Task: estimate the ML-r²SCAN result for MnCuLa₂O₆ (space group P1̄).
Answer: high-frequency dielectric constant ε_∞ (r2SCAN) 7.00

Task: estimate the ML-HSE result for SrCaYCrCu2O7 (space group P4/mmm).
Answer: ε_inf 4.74

Task: estimate the ML-r²SCAN result for CoScS₂ (space group P2₁/c).
Answer: high-frequency dielectric constant ε_∞ (r2SCAN) 14.1

Task: estimate the ML-r²SCAN result for ordered Bi₂Se₂.₅S₀.₅ (space group C2/m).
Answer: high-frequency dielectric constant ε_∞ (r2SCAN) 18.1

Q: What does ML-r²SCAN+U and HSE06 give for Ti₂Al₃O₈ (space group P2₁/c)?
A: The ε_inf is 3.98.

Task: estimate the ML-HSE result for BaCuPO₄Cl (space group P2₁2₁2₁).
Answer: ε_inf 3.12

Q: What does ML-r²SCAN+U and HSE06 give for GeAsF₅ (space group C2/c)?
A: The ε_inf is 2.45.

Task: estimate the ML-r²SCAN result for InY₃La₉Ge₃N₁₇ (space group P2/c).
Answer: ε_inf 7.57